Estimates, from a fitted model

# ML-estimated thermal conductivity λ [W/(m K)]; ML-estimated Debye temperature [K]
CrCsO₂ = 2.7 291
Ni₃Zr₃P₄ = 7.6 472
Mo₀.₉W₀.₁O₂ = 12 555
Ag4SeBr2O2 = 0.38 143
Al₀.₅B₀.₅N = 47 1147
SnRb₂F₆ = 2.3 218
Co₁₂Pd₂P₇ = 3.5 428
Te₂Mo₃Se₇Cl₁₀ = 0.9 168